Machine-learning estimates, not calculations

wurtzite BeO [P63mc], nearest-neighbor pair of La replacing a Be atom and a Ba atom occupying a Be site / estimated HSE06 / energy lowering upon pairing, Ba_Be(0) + La_Be(-1) → Ba_Be–La_Be(-1) 1.27 eV
wurtzite GaN [P63mc], Ca_Ga substitutional defect in the first coordination shell of Te occupying one N site / surrogate HSE06 / Fermi-level-dependent binding energy at the valence band's top 1.74 eV
crystalline InGaZnO4, with Ga and Zn ordered in rows, Be-on-In substitution with substitutional Si on the Ga site as its nearest neighbour / estimated HSE06 / charge-conserving binding energy for Be_In(+1) + Si_Ga(+1) → Be_In–Si_Ga(+2) -0.03 eV
α-SnO, Cu interstitial next to a Mn interstitial / ML-HSE06 / binding energy (positive if they attract) (between neutral defects) 0.17 eV
sinoite (Si2N2O), nearest-neighbour pair of one Nb atom in place of a host Si atom and substitutional Nb on the Si site / ML-estimated HSE06 / charge-conserving binding energy for Nb_Si(-1) + Nb_Si(0) → Nb_Si–Nb_Si(-1) 0.81 eV
low quartz (SiO2), Ge_Si-Y_Si pair / estimated HSE06 / binding energy (positive if they attract) (Ge_Si(0) + Y_Si(+1) → Ge_Si–Y_Si(+1)) 0.28 eV
cubic diamond (C), Zn on C's site next to a vacancy of C / ML-estimated HSE06 / binding energy associated with Zn_C(-1) + v_C(0) → Zn_C–v_C(-1) 7.69 eV
monoclinic HfO2, 1NN complex of an extra F atom between lattice sites with La occupying one Hf site / ML-estimated HSE06 / pair binding energy at total charge -2 0.43 eV
hafnon (HfSiO4), Al_Hf-Sr_Si pair / surrogate HSE06 / pair binding energy for a Fermi level at the valence band's top 1.3 eV
α-Al2O3, Hf_Al-In_Al pair / estimated HSE06 / energy lowering upon pairing, Hf_Al(-1) + In_Al(0) → Hf_Al–In_Al(-1) 1.48 eV
MgO [Fm-3m], H at an interstitial site adjacent to an interstitial F atom / ML-predicted HSE06 / binding energy with pair and constituents neutral 5.65 eV
rutile GeO2, complex of Si replacing a Ge atom and interstitial C / estimated HSE06 / fixed-charge binding energy for Si_Ge(0) + C_i(+4) → Si_Ge–C_i(+4) 0.43 eV